Surrogate-model predictions

We ran ML-r2SCAN+rVV10 on P6/mmm VB2(10-12) on R-3m Ge4As2Te7(0001) (remark: this method failed a lab check: work of separation) and found that its work of separation (WoS) is 1.9 J/m^2.